Estimates, from a fitted model

# ML-estimated bandgap [electronvolts]; ML-estimated formation enthalpy [eV per atom]; ML-estimated modulus of elasticity [GPa]
RuIn2.97Zn0.03: 0.24, -0.19, 120
Ga4CaSe7: 2.75, -1.02, 51
Gd2Mo2.96W0.04O12: 3.82, -2.60, 76
BiO3Si: 3.26, -2.22, 100
Ba2.82Hg0.18Ta2Se9: 1.50, -1.40, 40
Ho4Pb(SeO)4: 1.32, -2.62, 90
Ba2ScSbSe6: 1.28, -1.52, 57
Cs2SnSc0.16I3.84Br2: 1.31, -1.25, 14
Li2O1.84S0.16: 4.75, -2.01, 110
Tb0.95Nd0.05N: 1.44, -1.82, 260
CuSe2Sr: 0.98, -1.18, 58
H6I3N2Sc: 2.55, -0.73, 18
Cu0.34Li0.66GaO2: 3.04, -2.06, 160
CuNdRbS3: 1.93, -1.56, 56
Al5C3N0.97O0.03: 2.24, -0.55, 270
Rb2In3CuSe6: 1.59, -0.88, 35
Br3SrTl: 3.76, -1.81, 23
Cs2NaCrCl6: 2.92, -2.00, 29
In5.503Cu0.892Se6.8445S0.7605: 1.23, -0.60, 45
Cs4BiAs2.92Sb0.08Se7: 1.12, -0.75, 22
CoS4Sb2: 1.13, -0.36, 39
Cs1.75Tl0.25LiYCl6: 6.14, -2.38, 27
Mn(PO2)2: 4.54, -2.13, 67
Ho6OsS12: 1.28, -1.92, 100